These calculated values have been blurred a little, so none is exact.

Note on a (11-22) GB in Ru with C and O interstitials at sites 1 and 3 respectively: segregation energy per defect with approximate HSE06 (Ansatz, on a learned potential's structure, coarse mesh) is about -0.6 eV.
The short answer is that the approximate r2SCAN with HSE06 band edges electron barrier for HfSi on CdTe(001) (remark: this method failed a lab check: a barrier's change between two contacts on one III–V crystal; this method failed a lab check: a barrier's change between two nitrides or other such compounds on Si or Ge) is about 0.24 eV.
If approximate r2SCAN is used for the Ir host with Zn solute at T = 900 K, the resulting segregation energy at the deepest site is -0.43 eV.
In the case of wide sample 4 of the a-Ti0.50(Si,Ge)0.50/Si0.5Ge0.5 interface with the Ge atom at film site 15 replaced by In (coordination shell of 5 Ti, 2 Ge and 2 Si), the shift of the electron barrier from approximate r2SCAN (Ansatz, on VASP's structure) is -0.02 eV.
As for the In0.5Ga0.5As/InP(001) heterojunction with an interfacial Cu interstitial (areal density 1.43 × 10¹⁴ cm⁻²), the segregation energy (from the interior of InP) with approximate r2SCAN comes out at about -0.09 eV.
The approximate r2SCAN data give the segregation energy (from the interior of In0.5Ga0.5P) for the In0.5Ga0.5P/GaAs(001) heterojunction with an interfacial F interstitial (areal density 1.56 × 10¹⁴ cm⁻²) as about -0.30 eV.
For the transition level above valence band (+1/0) for a Si vacancy (VSi) in Si-I, the approximate HSE06 value is about 0.02 eV.
For a system consisting of a 4H-SiC channel with an a-Nb0.8P0.2O2.5 dielectric (remark: a learned potential made the glass), the approximate r2SCAN with hybrid band edges hole barrier is 1.6 eV.
System: the ZrIr3 (100)/PbS (100) contact (remark: this method failed a lab check: a barrier's change between two metals on one substrate); functional: approximate r2SCAN+rVV10 with HSE06 band edges; hole barrier: 0.14 eV.
